# Surrogate-model predictions for possibly hypothetical materials

ML-r2SCAN+rVV10 with HSE06 band edges predicts that Ir(111) on SrO-ended SrTiO3(001) (cubic perovskite structure) has an n-type Schottky barrier of 1.84 eV. ML-r2SCAN+rVV10 with HSE06 band edges gives Al(111) on LiYF4(101) (scheelite structure) an n-type Schottky barrier of 3.21 eV. ML-r2SCAN+rVV10 with HSE06 band edges predicts that Cd (0001) on top of ZnAl₂O₄ (001) has an n-type Schottky barrier of 2.25 eV. ML-r2SCAN+rVV10 with HSE06 band edges predicts that Pd (001) on top of MgO (110) has an n-type Schottky barrier of 3.63 eV. ML-r2SCAN+rVV10 with HSE06 band edges predicts that Ni (111) on top of CaWO₄ (001) has an n-type Schottky barrier of 1.36 eV. ML-r2SCAN+rVV10 with HSE06 band edges predicts that Ni (001) on top of CaTiO₃ (100) has an n-type Schottky barrier of 0.25 eV. ML-r2SCAN+rVV10 with HSE06 band edges predicts that Be (0001) on top of SrSnO₃ (001) has an n-type Schottky barrier of -0.12 eV. ML-r2SCAN+rVV10 with HSE06 band edges predicts that Ir (111) on top of CaWO₄ (112) has an n-type Schottky barrier of 1.91 eV. ML-r2SCAN+rVV10 with HSE06 band edges predicts that K (110) on top of β-gallia-structured Al₂O₃ (100) has an n-type Schottky barrier of 0.93 eV. ML-r2SCAN+rVV10 with HSE06 band edges gives Nb (110) on top of BeO (101̄0) an n-type Schottky barrier of 4.82 eV. ML-r2SCAN+rVV10 with HSE06 band edges predicts that La (111) on top of MgCO₃ (101̄4) has an n-type Schottky barrier of 1.59 eV. ML-r2SCAN+rVV10 with HSE06 band edges predicts that Ga (010) on top of CeO₂ (111) has an n-type Schottky barrier of 0.76 eV.